Machine-learning estimates, not calculations

Calculations on a complex of Se on the O site and a vacant O site in wurtzite ZnO with surrogate HSE06 yield a binding energy evaluated at the valence band's top of -0.1 eV.
Calculations on the B_Hf-W_Hf pair in zircon-type HfSiO4 with ML-HSE06 yield a complex binding energy for total charge 0 of 0.72 eV.
With ML-HSE06, we obtain for the Sc_La-Mn_i pair in A-La2O3 a fixed-charge binding energy (q = +5) of 0.99 eV.
Calculations on I on interstitial sites in the +1 charge state in rhombohedral LaAlO3 with surrogate HSE06 yield a kinetic barrier to long-range diffusion of 1.44 eV.
Calculations on La on Zr's site next to W on Zr's site in monoclinic ZrO2 with ML-HSE06 (remark: shallow levels aren't counted) yield a ε(-1/-2) referenced to the valence band edge of 4.96 eV.
With surrogate HSE06, we obtain for the P_O-W_In complex in bixbyite In2O3 a charge-conserving binding energy for P_O(+3) + W_In(+3) → P_O–W_In(+6) of -2.39 eV.
With ML-estimated HSE06, we obtain for a complex of a Na_Ti substitution and Sc on the Ti site in anatase TiO2 (I41/amd) a binding energy (positive if they attract) (Na_Ti(-3) + Sc_Ti(-1) → Na_Ti–Sc_Ti(-4)) of -0.34 eV.
With estimated HSE06, we obtain for an extra, interstitial Fe atom beside a Sn_Hf substitution in monoclinic HfO2 (P21/c) a binding energy for Sn_Hf(0) + Fe_i(+4) → Sn_Hf–Fe_i(+4) of 0.23 eV.
With ML-predicted HSE06, we obtain for interstitial Be and the Sr_In substitutional defect side by side in CuAu-I ordered InGaAs2 (P-4m2) (an ordered alloy) a binding energy with the Fermi level at the conduction band's bottom of 0.85 eV.
With surrogate HSE06, we obtain for the In_C-Sc_Si complex in 4H-SiC a binding energy of the complex formed via In_C(+1) + Sc_Si(-1) → In_C–Sc_Si(0) of 1.18 eV.
Calculations on Mg on Mo's site next to W on Mo's site in molybdenite (MoS2) (P63/mmc) with estimated HSE06 yield a binding energy when E_F lies at the valence band's top of 0.03 eV.
Calculations on the W_Zn–V_Zn complex, q = -2 in zinc-blende ZnS with surrogate r2SCAN yield a diffusion barrier of 1.85 eV.